Estimates for ideal, clean interfaces

{"formula": "Ti(0001)/Ti-ended 211 MAX-structured Ti₂AlC(0001) stack", "xc": "ML-r2SCAN+rVV10", "remark": "this method has passed no lab check, and failed one on pairs that react", "interfacial work of separation [J m⁻²]": 4.3}
{"formula": "Fm-3m ScS(100) on F-43m InP(100)", "xc": "ML-r2SCAN+rVV10", "remark": "this method failed a lab check: work of separation", "interfacial work of separation [J m⁻²]": 0.9}
{"formula": "Pb(111)/K(110) stack", "xc": "ML-r2SCAN+rVV10", "interfacial work of separation [J m⁻²]": 0.6}
{"formula": "P63/mmc Er(10-11) on Cmcm SrSn(010)", "xc": "ML-r2SCAN+rVV10", "interfacial work of separation [J m⁻²]": 1.2}